Q: What does ML-r2SCAN give for tetragonal MnTa2 (space group I4/mmm)?
A: The longitudinal sound speed is 5.05 km/s.

Task: estimate the ML-r2SCAN+U result for monoclinic V2FePtO7 (space group C2).
Answer: longitudinal sound speed 4.99 km/s